Estimates, from a fitted model

For each compound: ML-estimated Debye characteristic temperature [K]; ML-estimated room-temperature thermal conductivity [W/(m K)]
CaOs3.6Ru0.4P12 is 525 6.7
Be17Nd2 is 787 37.7
GaInAlSb3 is 251 4.39
HoSiNi is 340 14.4
As0.99Sb0.01 is 274 13.7
FeNbAs is 415 9.7
Sr2CuTe0.62W0.38O6 is 398 2.21
ScGe3 (#221) is 344 31.6
Si4Pt is 422 16.3
Ca0.9274Ba0.0806Mg0.984Fe0.005Mn0.003C2O6 is 557 4.80
Pd5HgAlInHo is 247 28.2
Ag2SrGeSe4 is 176 0.51
TlIr2Te3.92S0.08 is 159 2.70
Nb3Y is 214 15.1
V3YB2 is 587 27.3
BiLa3B4O12 is 396 1.82